Surrogate-model predictions for possibly hypothetical materials (not first-principles results).

According to ML-r2SCAN with HSE06 band edges, interstitial H in AgHg2AlS4 in I-42m (remark: further charges may be stable) has a (+1/0) level relative to the valence band maximum of 1.6 eV.
According to ML-r2SCAN, Ba and Zn on each other's sites in BaMgZn2F8 in C2 (charge: 0) has a swap energy ΔE_swap for two nearby atoms of 2.2 eV.
At the ML-r2SCAN level, Y8Sc9Ta3Mn16 in P1 shows a shear modulus of 36 GPa.
At the ML model of the study of adsorption in HSE06 (starting from r2SCAN's structures) level, a (001) slab of Mg6Ti6Sn2As6O37 in P4/mmm shows a HSE06 adsorption energy of H of -0.8 eV.
At the ML-r2SCAN level, amorphous La56Nb44 oxide (remark: a learned potential made the glass) shows a static relative permittivity of 23.
According to ML-r2SCAN, Rb2Zn2O3 in P21/c has a static dielectric constant of 11.
At the ML-r2SCAN+rVV10 level, C8H18N10S2 in P21 shows a mh of 8 mₑ.
According to ML-r2SCAN, a (10-14) slab of K2LiRhH6 in P-3m1 has a VBM depth below vacuum of 4.4 eV.
At the ML-HSE06 level, InTeI in I41/a (remark: without LO-TO splitting) shows a highest-frequency Γ mode without LO–TO splitting of 192 cm^-1.
At the ML-r2SCAN level, Ca15ThBi7Sb7 in Cmm2 shows an E_form of -1.1 eV per atom.
According to ML-r2SCAN+rVV10, YNbSe5 in P21/m has an estimated band gap of 0.0 eV.
At the ML-r2SCAN+U level, Al3SbO6 in Pc shows a mh of 3.2 mₑ.